Machine-learning estimates, not calculations

1. 2H-tungsten(IV) selenide, Fe$_{W}$–In$_{W}$: ML-DFT-HSE06 (remark: shallow levels aren't counted) (-1/-2) charge transition level above the VBM 0.63 eV
2. monoclinic hafnium(IV) oxide (P2$_1$/c), Br$_{O}$–V$_{O}$: ML-estimated DFT-HSE06 E$_{bind}$ for Fermi level at the host's own trapped hole's level (positive = bound) -0.53 eV
3. rutile tin(IV) oxide, As$_{Sn}$–Li$_{Sn}$: ML-estimated DFT-HSE06 E$_{bind}$ for neutral defects (positive = bound) 3.04 eV
4. Y2O3 (Ia-3), Se migration by the vacancy mechanism, bixbyite, on O's site, paired with a vacancy of O, charge +2: ML-estimated DFT-HSE06 migration barrier 2.16 eV
5. cubic carbon (Fd$\bar{3}$m), Mo$_{i}$ migration, diamond-cubic, q=+2: ML-DFT-r2SCAN migration barrier 3.34 eV
6. 2H-moly disulfide (P6$_3$/mmc), Be$_{Mo}$–V$_{S}$: ML-estimated DFT-HSE06 (remark: shallow levels aren't counted) (-1/-2) charge transition level above the VBM 0.97 eV
7. tetragonal strontium titanium trioxide (I4/mcm), Na$_{Sr}$–P$_{O}$: ML-DFT-HSE06 E$_{bind}$ for E$_F$ at the CBM (positive = bound) -0.04 eV
8. α-aluminum(III) oxide, C$_{O}$–V$_{Al}$: ML-DFT-HSE06 E$_{bind}$ for (C$_{O}$–V$_{Al}$)′′′ formed from C$_{O}^{×}$ + V$_{Al}$′′′ (positive = bound) 0.4 eV
9. cubic red copper oxide (Pn$\bar{3}$m), In$_{Cu}$–Na$_{Cu}$: surrogate DFT-HSE06 E$_{bind}$ for neutral defects (positive = bound) 0.06 eV
10. elemental silicon, Bi$_{Si}$–Cu$_{i}$: estimated DFT-HSE06 E$_{bind}$ for E$_F$ at the VBM (positive = bound) -0.39 eV
11. A-lanthanum sesquioxide, Ba$_{La}$–Si$_{La}$: surrogate DFT-HSE06 (remark: shallow levels aren't counted) (+1/0) charge transition level below the CBM 4.49 eV
12. romarchite (tin(II) oxide), Mg$_{Sn}$–S$_{O}$: estimated DFT-HSE06 E$_{bind}$ for (Mg$_{Sn}$–S$_{O}$)$^{×}$ formed from Mg$_{Sn}^{×}$ + S$_{O}^{×}$ (positive = bound) 0.12 eV
13. HfZrO4 (Pc), Al on Hf's site next to K on Zr's site, an ordered alloy: ML-predicted DFT-HSE06 E$_{bind}$ for (Al$_{Hf}$–K$_{Zr}$)′′ formed from Al$_{Hf}$′ + K$_{Zr}$′ (positive = bound) 1.27 eV
14. aluminium nitride, Y$_{Al}$–Zn$_{Al}$: ML-DFT-HSE06 E$_{bind}$ for (Y$_{Al}$–Zn$_{Al}$)′ formed from Y$_{Al}^{×}$ + Zn$_{Al}$′ (positive = bound) 0.05 eV
15. InGaZnO4 (P2/m), Fe migration by the interstitial mechanism, ordered crystalline, charge 0: surrogate DFT-r2SCAN migration barrier 0.59 eV
16. trigonal germanium(IV) oxide (P3$_1$21), Sb$_{i}$ migration, α-quartz, q=+5: ML-estimated DFT-r2SCAN migration barrier 1.76 eV
17. cubic carborundum (F$\bar{4}$3m), V$_{C}$-mediated S$_{C}$ diffusion, 3C, q=0: ML-estimated DFT-HSE06 migration barrier 4.19 eV
18. rhombohedral lanthanum aluminium oxide (R$\bar{3}$c), Mo$_{La}$–V$_{O}$: ML-DFT-HSE06 E$_{bind}$ for (Mo$_{La}$–V$_{O}$)$^{•••••}$ formed from Mo$_{La}^{•••}$ + V$_{O}^{••}$ (positive = bound) -0.3 eV
19. 2H-tungsten(IV) sulfide, Be$_{W}$–Co$_{i}$: surrogate DFT-HSE06 (remark: shallow levels aren't counted) (-1/-2) charge transition level above the VBM 0.69 eV
20. HfSiO4 (I41/amd), Na on Si's site next to Nb on Si's site: ML-estimated DFT-HSE06 E$_{bind}$ for (Na$_{Si}$–Nb$_{Si}$)′′′ formed from Na$_{Si}$′′′ + Nb$_{Si}^{×}$ (positive = bound) 0.22 eV
21. elemental rhodium, F$_{i}$ migration: ML-estimated DFT-r2SCAN migration barrier 0.72 eV
22. orthorhombic disilicon dinitride oxide (Cmc2$_1$), Ru$_{i}$ migration, orthorhombic, q=0: ML-estimated DFT-r2SCAN migration barrier 0.79 eV
23. Ge (Fd-3m), Te migration by the interstitial mechanism, diamond-cubic, charge +2: ML-predicted DFT-r2SCAN migration barrier 1.43 eV
24. α-calcium difluoride, Ge$_{Ca}$–V$_{F}$: ML-estimated DFT-HSE06 E$_{bind}$ for E$_F$ at midgap (positive = bound) 0.54 eV